Machine-learning estimates for possibly hypothetical materials (not first-principles results)

We ran ML-r²SCAN on Ac3YMgZn3O10 (P21) and found that its magnetic moment is 0.000 μB per atom.
We ran ML-r²SCAN on RhIr3Cr12Nb3Zr (Cmce, no. 64) and found that its elastic anisotropy (universal index) is 0.133.